Predictions of a model fitted to DFT for materials that may not exist.

Q: What does ML-r²SCAN with HSE06 band edges give for Y2C on 6H-SiC(0001) (remark: this method failed a lab check)?
A: The E_c − E_F at the interface is 1.18 eV.

Task: estimate the ML-r²SCAN with HSE06 band edges result for a Pd5B2/F-terminated diamond (001) Schottky junction (remark: this method failed a lab check).
Answer: E_c − E_F at the interface 1.35 eV

Task: estimate the ML-r²SCAN with HSE06 band edges result for a Mo2B/Ge (110) Schottky junction (remark: this method failed a lab check).
Answer: E_c − E_F at the interface 0.49 eV

Task: estimate the ML-r²SCAN with HSE06 band edges result for a NbCr2/β-Ga2O3 (100) Schottky junction (remark: this method failed a lab check).
Answer: E_c − E_F at the interface 0.31 eV

Q: What does ML-r²SCAN with HSE06 band edges give for an YS/ZnS (001) Schottky junction (remark: this method failed a lab check)?
A: The E_c − E_F at the interface is 1.01 eV.

Q: What does ML-r²SCAN with HSE06 band edges give for a SrGe/AlGaN2 (10-10) Schottky junction (remark: this method failed a lab check)?
A: The E_c − E_F at the interface is 1.61 eV.

Q: What does ML-r²SCAN with HSE06 band edges give for an YS/Si (001) Schottky junction, with segregated Pt (remark: this method failed a lab check)?
A: The E_c − E_F at the interface is 0.52 eV.

Q: What does ML-r²SCAN with HSE06 band edges give for a VPd2/AlGaN2 (10-10) Schottky junction (remark: this method failed a lab check)?
A: The E_c − E_F at the interface is 1.80 eV.

Q: What does ML-r²SCAN with HSE06 band edges give for a Zr2Si/diamond (111) Schottky junction (remark: this method failed a lab check)?
A: The E_c − E_F at the interface is 4.05 eV.

Q: What does ML-r²SCAN with HSE06 band edges give for LuSi on InGaAs2(110) (remark: this method failed a lab check)?
A: The E_c − E_F at the interface is -0.20 eV.

Task: estimate the ML-r²SCAN with HSE06 band edges result for a ZrNi/AlN (10-10) Schottky junction (remark: this method failed a lab check).
Answer: E_c − E_F at the interface 2.61 eV

Task: estimate the ML-r²SCAN with HSE06 band edges result for LaPt5 on InAlP2(110) (remark: this method failed a lab check).
Answer: E_c − E_F at the interface 1.17 eV